The numbers that follow are not calculations or measurements: all are machine-learned estimates of what the specified method would give. Some random noise has been added.

The short answer is that the ML-predicted r2SCAN interface segregation energy for an interface between LaIr2 and Si(110) containing Hf at an interstitial site (remark: an idealized interface) is -2.7 eV.
The value we adopt for the ML-predicted r2SCAN minimum segregation energy (interface minus semiconductor interior, at the most favourable site) of the N interstitial at the buried interface of PtGe-covered Si(111) (remark: an idealized interface) is -0.5 eV.
The ML-predicted r2SCAN result for the segregation energy (minimum dopant energy over interface sites minus its energy within the semiconductor) of an interstitial Na atom at the interface between PtSn2 and Si(001) (remark: an idealized interface) is about -1.4 eV.
The ML-predicted r2SCAN number for the segregation energy (negative when the best interface site is more stable than a site inside the semiconductor) of the VGe2/SiGe(001) heterointerface hosting a single B atom replacing Si (remark: an idealized interface) is about 0.0 eV.
Method: ML-predicted r2SCAN; property: bulk-to-interface segregation energy; structure: an extra O atom between lattice sites at an interface site in the Zr2Rh (relaxed from COD 1524522)/Ge(111) stack (remark: an idealized interface); value: about -2.2 eV.
According to ML-predicted r2SCAN, the segregation energy per atom (most stable interface position minus a position inside the semiconductor) for one Te atom in place of a host Si atom at the interface that Si(001) forms with Er (remark: an idealized interface) equals -3.1 eV.
The solute segregation energy (energy with the dopant at its preferred interface site less that with it in the semiconductor) obtained with ML-predicted r2SCAN for an interstitial Pt atom in the interfacial region of ZrH (relaxed from COD 1540981)/Si(110) (remark: an idealized interface) is about -2.51 eV.
Density functional theory with ML-predicted r2SCAN puts the interface segregation energy (lowest-energy interface site minus semiconductor bulk site) for an interstitial N atom at an interface site in the Hf4CuSi4/Si(001) stack (remark: an idealized interface) at -2.5 eV.
This section concerns an extra Cr atom between lattice sites at the interface between HfIr3 and SiGe(110) (remark: an idealized interface), whose bulk-to-interface segregation energy in ML-predicted r2SCAN is about -1.2 eV.
The table lists the ML-predicted r2SCAN segregation energy (negative when the best interface site is more stable than a site inside the semiconductor) for the Zr_i defect where YNi (relaxed from COD 2106095) meets Ge(110) (remark: an idealized interface) as about -2.2 eV.
As for the Sn_Si substitutional defect at the Si(001) face beneath a layer of HfH2 (remark: an idealized interface), the dopant segregation energy (positive if the dopant prefers the semiconductor interior to every interface site) with ML-predicted r2SCAN comes out at 0.0 eV.
The ML-predicted r2SCAN value of the interface segregation energy (referenced to the dopant inside the semiconductor, negative if the best interface site attracts it) for Ca5Ge3 on Si(110) with a single C atom replacing Si at the interface (remark: an idealized interface) is -0.7 eV.
